Surrogate-model predictions for known or invented materials:

Calculations on TaZn₂As (P4/mmm) with ML-DFT (r2SCAN) (remark: probably metallic, and in good metals electrons carry most of the heat) yield a glass limit of κ_lat of 0.829 W/m·K.
With ML-r2SCAN+rVV10, we obtain for a Mo₂B(211)/Au(100) stack a contact potential of -0.36 eV.
Calculations on AlReB₂ (Pnma) with ML-DFT (r2SCAN) yield a maximum local magnetic moment of 0.219 μB.
Calculations on BaCa₂CuF₈ (P1̄) (temperature: 300 K) with ML-DFT (r2SCAN) yield a median group speed of heat-conducting phonon modes of 2.30 km s⁻¹.
With ML-DFT (r2SCAN), we obtain for Sr₆ZnGa₁₅Rh₂ (P2₁/m) a Ranganathan–Ostoja-Starzewski anisotropy index of 0.39.
Calculations on CsBa₅Zn₃GeO₉ (F4̄3m) with ML-DFT (r2SCAN) yield a total density of states (TDOS) at E_F of 0.112 per eV per atom.
With ML-r2SCAN+rVV10, we obtain for C₂H₂₀CoLi₂N₆O₂₂P₆ (P1̄) an energy distance to the next-lowest conduction band with the same spin orientation of 0.52 eV.
With ML-DFT (r2SCAN), we obtain for Cs₂N₂ (P6̄2m) a bulk modulus B of 20 GPa.